Surrogate-model predictions

crystal & system & functional & remark & transition level ε(4-/5-) measured from the VBM [eV] \\
\hline
α-Al2O3 & Fe substituting for Al complexed with C substituting for Al & ML-HSE06 hybrid DFT & shallow levels aren't counted & 7.3 \\